Values estimated by a neural network for real and hypothetical materials.

When Na2(NH3)3BMg3N3 (space group Cmc2_1) is calculated with ML-r2SCAN+rVV10, the hole mass is 4.7 m_e.

We ran ML-r²SCAN on LiPuO2(GaO4) (space group P-1) and found that its hole mass is 8.1 m_e.

When ordered Na0.5Rb0.5SnCl3 (space group R3) is calculated with ML-r2SCAN+rVV10, the hole mass is 1.01 m_e.

When AlSiAsO6 (space group P4_2nm) is calculated with ML-r2SCAN+rVV10, the hole mass is 1.32 m_e.